Estimates, from a fitted model

For each compound: ML-estimated electronic permittivity; ML-estimated average volume per atom [Å³ per atom]; ML-estimated static dielectric constant; ML-estimated band gap [eV]; ML-estimated bulk modulus [gigapascals]
Pb₃MgTa₂O₉: 5.6 13.4 117 3.68 111
Rb₂SnCdS₄: 4.2 29 8.2 2.86 21.5
BaGd₂S₄: 5.9 25 15.2 2.85 63
Ba₂₁Cd₄Bi₁₈: 11 40 19.8 0.27 30.8
CdAs₂S₄ [Fd3̄m]: 7.1 23 18.0 2.13 28.6
CaMgPtF₈: 2.2 13.2 5.0 3.50 40.3
PInO₃: 3.3 14.6 9.1 4.13 50.0
BeSiAg₂S₄: 5.6 19.0 8.2 3.54 77
Ba₃Ti₂O₇: 4.4 15.0 32.2 3.56 104
YAlAsN: 9 18.0 19.0 1.72 99
MgSiF₆: 1.8 11.5 4.49 11.45 26.4
Lu₂O₇Zr₂: 4.2 12.8 34.8 4.74 171
Fe₇SbO₁₂ [Cm]: 5.5 10.6 18.5 2.14 193
Na0.2Li0.8F: 1.9 9.2 7.7 12.05 59
RbFe(WO₄)₂: 3.5 17.2 9.6 2.52 38.3
PtBr2O4: 5.1 16.9 6.4 1.88 31.6
F₈Na₃Sb: 1.7 13.5 5.4 6.08 32.5
NaCl₀.₉I₀.₁: 2.4 24 6.0 7.40 23.5
RbGaSe₂ [C2/c]: 4.5 30 8.3 2.74 23.1
Ba₈Ce₂Cu₃Te₃O₂₄: 4.2 14.7 16.8 2.48 104
CeCo₀.₀₅Fe₃.₉₅P₁₂ [Im3̄]: 22 13.9 33.5 0.12 146
Cr2Fe0.76Cu0.24S4 [Fd-3m]: 12 17.5 17.7 0.80 85
BaTaBr₅O₁₆ [Cc]: 3.4 16.0 9.4 4.39 24.7
Ca₃Ho₄O₉: 3.7 14.4 19.0 5.67 124